Machine-learning estimates for possibly hypothetical materials (not first-principles results):

We ran ML-r²SCAN+rVV10 on a cubic Li₃Sb(110)/rhombohedral RhF₃(11-20) junction (remark: this method failed a lab check) and found that its interfacial work of separation is 3.22 J m⁻².
We ran ML-r²SCAN+rVV10 on a tetragonal WB(001)/rhombohedral RbSmO₂(10-11) junction (remark: this method failed a lab check) and found that its interfacial work of separation is 0.69 J m⁻².
We ran ML-r²SCAN+rVV10 on a hexagonal V₂AlC(10-10)/hexagonal Zr(10-11) junction (remark: this method failed a lab check) and found that its interfacial work of separation is 3.15 J m⁻².
We ran ML-r²SCAN+rVV10 on Im-3m Ir3Ge7(100) on P63/m LaBr3(10-11) (remark: this method failed a lab check) and found that its interfacial work of separation is 0.49 J m⁻².
We ran ML-r²SCAN+rVV10 on Im-3m Fe(111) on Pm-3m MgAg(110) (remark: this method failed a lab check) and found that its interfacial work of separation is 2.52 J m⁻².
We ran ML-r²SCAN+rVV10 on an orthorhombic Hf₃AlN(021)/cubic Ge(100) junction (remark: this method failed a lab check) and found that its interfacial work of separation is 2.87 J m⁻².
When a cubic Ni(100)/cubic CdS(110) junction is calculated with ML-r²SCAN+rVV10 (remark: this method failed a lab check), the interfacial work of separation is 2.13 J m⁻².
We ran ML-r²SCAN+rVV10 on a rhombohedral LaCuO₂(01-12)/cubic AlP(110) junction (remark: this method failed a lab check) and found that its interfacial work of separation is 1.13 J m⁻².
We ran ML-r²SCAN+rVV10 on a tetragonal Ta₃B₂(110)/cubic Ti₃InN(100) junction (remark: this method failed a lab check) and found that its interfacial work of separation is 4.63 J m⁻².
When Fm-3m Cu(110) on I-42d CdSiAs2(110) is calculated with ML-r²SCAN+rVV10 (remark: this method failed a lab check), the interfacial work of separation is 1.96 J m⁻².
We ran ML-r²SCAN+rVV10 on P63/mmc NiSb(10-10) on Pm-3n W(100) (remark: this method failed a lab check) and found that its interfacial work of separation is 3.25 J m⁻².
We ran ML-r²SCAN+rVV10 on P63/mcm Ta5N6(0001) on F-43m ZnS(110) (remark: this method failed a lab check) and found that its interfacial work of separation is 1.66 J m⁻².